Estimates for ideal, clean interfaces

{"compound": "Pm-3n V₃Sn(110)/Fm-3m NaCl(110)", "method": "estimated r²SCAN+rVV10", "remark": "this method failed a lab check: work of separation", "work of separation [J m⁻²]": 0.94}
{"compound": "P6₂22 NbGe₂(0001)/F-43m InAs(110)", "method": "estimated r²SCAN+rVV10", "remark": "this method failed a lab check: work of separation", "work of separation [J m⁻²]": 1.32}
{"compound": "P6₃/mmc Tb(0001)/R-3m Sr₂NI(0001)", "method": "estimated r²SCAN+rVV10", "remark": "this method failed a lab check: work of separation", "work of separation [J m⁻²]": 0.81}
{"compound": "Pm-3m YMg(110)/Fd-3m Si(110)", "method": "estimated r²SCAN+rVV10", "remark": "this method failed a lab check: work of separation", "work of separation [J m⁻²]": 3.1}